# Estimates from a network trained on simulations for possibly hypothetical materials

With ML-r²SCAN with HSE06 band edges, we obtain for YIr2 on a N-terminated diamond(110) substrate (remark: this method failed a lab check) an electron barrier height of 2.90 eV.
With ML-r²SCAN+rVV10, we obtain for Sn0.72Al0.15Ga0.13Ox glass (remark: a learned potential made the glass) an E-modulus of 135 GPa.
With ML-DD-RSH-CAM, we obtain for the F_S defect in platinum disulphide (space group P-3m1, #164) (remark: further charges may be stable) an ε(+/0) − Ev of 0.54 eV.
Calculations on Ge4WN6 (space group Pna21, #33) with ML-r²SCAN+rVV10 yield an average LTC at 300 K excluding isotope scattering, from r2SCAN Boltzmann transport calculations of 28.2 W m-1 K-1.